Surrogate-model predictions

ML-r²SCAN+rVV10 run on hexagonal Ti2InN (0001) on top of trigonal Ni2In3 (01-11) finished: work of separation per unit area = 3.33 J/m2
ML-r²SCAN+rVV10 run on cubic Th (110) on top of cubic Al (110) finished: work of separation per unit area = 2.53 J/m2